compound  symmetry  case  functional  remark  formation energy with the Fermi level at midgap [eV]
BiY$_3$O$_6$  Pm  point defect V$_{\mathrm{O}}$, growth conditions giving the lowest defect formation energy  ML-r2SCAN with HSE06 band edges  further charges may be stable  1.98
Sn2MgO5  Cmcm, #63  Tm dopant on a Sn site, growth conditions most conducive to defect formation  ML-r2SCAN with HSE06 band edges  further charges may be stable  1.74
SrGe$_2$P$_2$  P4$_2$mc  point defect N$_{\mathrm{P}}$, growth conditions giving the lowest defect formation energy  ML-r2SCAN with HSE06 band edges  further charges may be stable  1.72
Sn$_2$TiZrCa$_2$O$_{10}$  P$\bar{1}$  point defect Mo$_{\mathrm{Zr}}$, growth conditions giving the lowest defect formation energy  ML-r2SCAN with HSE06 band edges  further charges may be stable  -0.53